Properties predicted by machine learning for known or invented materials (not first-principles results).

When CsCuS (Cmcm, No. 63) is calculated with ML-r2SCAN, the electron effective mass is 0.5 m0.

We ran ML-r2SCAN on Au in Cu at 900 K and found that its grain boundary segregation free energy is -0.3 eV.

When Bi₃W₃O₁₁(111) surface (Pn3̄, No. 201) is calculated with ML-r2SCAN, the work function is 4.1 eV.

When Th3HfO8 (Pm-3m) is calculated with ML-HSE06, the static dielectric constant κ is 29.

We ran ML-r2SCAN on Y₁₆Rh₁₅As (Fm3̄m, No. 225) and found that its shear modulus is 34 GPa.

When amorphous Si53H24N23 at 2.464 g/cm³ is calculated with ML-r2SCAN (remark: a learned potential made the glass), the static dielectric constant is 12.

When Cs6Na4Co2Ni3C10 (P-3m1) is calculated with ML-r2SCAN, without spin-orbit coupling, over all directions, the electron effective mass is 1.0 m0.

When NaPd₂Rh (P4mm, No. 99) is calculated with ML-r2SCAN, the shear modulus is 41 GPa.

When a Pbam PbZrO₃(011)/R3̄m KTbS₂(101̄4) junction is calculated with ML-r2SCAN+rVV10 with HSE06 band edges (remark: 4f levels left out), the VBO (PbZrO₃ − KTbS₂) is -0.9 eV.

We ran ML-r2SCAN on C22H24O16Pr2 (P-1) and found that its high-frequency dielectric constant is 2.8.

We ran ML-r2SCAN+rVV10 on Ga₇AlAs₈ (F4̄3m, No. 216) and found that its direction-averaged coefficient of linear thermal expansion (CLTE) at room temperature is 6 ppm/K.

When the junction between ZnO and Mg₀.₀₆₂₅Cd₀.₁₂₅Zn₀.₈₁₂₅O grown on GaN(0001) is calculated with ML-HSE06 + spin-orbit coupling (remark: this method failed a lab check), the CBO (Mg₀.₀₆₂₅Cd₀.₁₂₅Zn₀.₈₁₂₅O − ZnO) is -0.2 eV.

We ran ML-r2SCAN on Sr2Pt3O8 (R-3m) (temperature: 300) and found that its isotope-pure κ_ph at room temperature, averaged over directions (BTE, r2SCAN) is 22 W/m-K.

When Ru₅Zn₂Sb (I4/mcm, No. 140) is calculated with ML-r2SCAN, the estimated E_g is 0.0 eV.

We ran ML-r2SCAN on Ti₂CuAgGa₂(114) surface (Immm, No. 71) and found that its work function is 4.3 eV.

When Mg₃ZnPb₈S₁₂ (P1̄, No. 2) is calculated with ML-HSE06, the high-frequency dielectric constant is 9.

We ran ML-r2SCAN+rVV10 with HSE06 band edges on P6₃/mmc Ta₂AlC(0001)/Aea2 Si₂CN₄(100) (remark: this method failed a lab check) and found that its barrier height Φ_Bn is 2.8 eV.

We ran ML-r2SCAN+rVV10 on C₈H₉BCuF₆N₄(001) surface (P4/nbm, No. 125) (from the bulk band edges) and found that its E_vac − E_VBM is 5.8 eV.

We ran ML-r2SCAN+rVV10 on FrLaZnTe₃ (Cmcm, No. 63) and found that its effective hole mass is 0.7 m0.

When amorphous As54Al46 oxynitride with 18% N is calculated with ML-r2SCAN (remark: a learned potential made the glass), the energy of formation is -2.2 eV per atom.

We ran ML-r2SCAN+rVV10 with HSE06 band edges on monolayer SnSe2 on ZrN(100) (remark: this method failed a lab check) and found that its barrier height Φ_Bn is 0.0 eV.

We ran ML-r2SCAN on Co₂MgIrO₆ (R3̄m, No. 166) and found that its estimated E_g is 0.0 eV.

When monolayer MoSSe (S side down) on TiTe2 is calculated with ML-r2SCAN+rVV10 with HSE06 band edges (remark: this method failed a lab check), the barrier height Φ_Bn is 0.6 eV.

When the junction between InAs and AlAsP (P content 12.5%) grown on Al₀.₇₅Ga₀.₂₅Sb(001) is calculated with ML-HSE06 + spin-orbit coupling (remark: this method failed a lab check), the VBO (InAs − AlAs₀.₈₇₅P₀.₁₂₅) is 0.2 eV.

We ran ML-r2SCAN on SmMnN₂(014) surface (Pnma, No. 62) and found that its γ_surf is 1.5 J/m2.

When a-Sn₀.₃₉B₀.₃₇Si₀.₁₂W₀.₁₂O₁.₉₃₅ is calculated with ML-r2SCAN (remark: a learned potential made the glass), the static dielectric constant is 8.

When Va_Zn migration in Pr₂Zn₆Si₃ (P6̄2m, No. 189) (path: the easiest) is calculated with ML-r2SCAN on a learned potential's paths, the migration barrier is 0.7 eV.

We ran ML-r2SCAN on PtSbTe (P213) and found that its bulk resistivity at room temperature is 31 μΩ-cm.

We ran ML-r2SCAN+rVV10 on a dilute O solute on C's site in C (P63/mmc) and found that its E_sol relative to the pure solute element is 3.2 eV.

When Va_O× in Ga₄V₂O₉ (I4/m, No. 87) (O-rich growth conditions) is calculated with ML-r2SCAN, the defect formation enthalpy ΔH_f is 4.8 eV.

We ran ML-r2SCAN on the (103̄) surface of NdTaO₄ (neodymium tantalate) (P2₁/c, No. 14) (from the bulk band edges) (remark: 4f levels left out) and found that its E_vac − E_VBM is 7.1 eV.

We ran ML-r2SCAN on Li₃NbO₃ (R3m, No. 160) and found that its electron effective mass is 1.9 m0.